Approximate values from a learned model for known or invented materials (not calculations)

Calculations on RhMg11 [P422] with ML-r2SCAN meta-GGA yield an ωp of 4.73 eV. With ML-r2SCAN+rVV10, we obtain for Ni3Co2Fe9Ge2 [R-3m] a modulus of elasticity in shear of 73 GPa. With ML-r2SCAN+rVV10, we obtain for PtZn3O5 [Pmn21] (T = 300 K) a lattice thermal conductivity κl in the absence of isotopic disorder of 15.7 W m-1 K-1. Calculations on a film of Mg(0001) on Ga2O3(100) (β-gallia type) with ML-r2SCAN+rVV10 with HSE06 band edges yield an n-type Schottky barrier of -0.10 eV. With ML-PBEsol+SOC, we obtain for Ti3Pt2NiSc3 [P-62m] a resistivity ρ at 300 K of 125 μΩ·cm. Calculations on single-layer GaTe supported on Nb2CS2 with ML-r2SCAN+rVV10 with HSE06 band edges (remark: this method failed a lab check) yield an n-type Schottky barrier of 1.74 eV. Calculations on Pa(SO4)2Br [P-3m1] with ML-r2SCAN meta-GGA yield a mh of 5.4 m_e. Calculations on Ca migration by the vacancy mechanism in Ca6RuO7(OH) [I4mm] (charge: 2, path: the easiest) with ML-r2SCAN on a learned potential's paths yield an E_mig of 1.03 eV. With ML-r2SCAN+rVV10, we obtain for Hf3O2S4 [R3m] (remark: without LO-TO splitting) a highest optical phonon frequency at Γ of 597 cm⁻¹. Calculations on the Ge–Ge0.0625Si0.9375 heterointerface, coherently strained to (001)-oriented Sn with ML-HSE06+SOC (remark: this method failed a lab check) yield a barrier height for holes going from Ge to Si0.9375Ge0.0625 of 0.41 eV. Calculations on the In0.5625Ga0.4375As0.125P0.875–Ga0.6875In0.3125As heterointerface, coherently strained to (001)-oriented InP with ML-HSE06+SOC (remark: this method failed a lab check) yield a barrier height for electrons going from In0.5625Ga0.4375As0.125P0.875 to In0.3125Ga0.6875As of -0.38 eV. Calculations on Bi15Ag2Cu3Zr10 [P-3m1] with ML-r2SCAN+rVV10 yield a bulk elastic modulus of 80 GPa.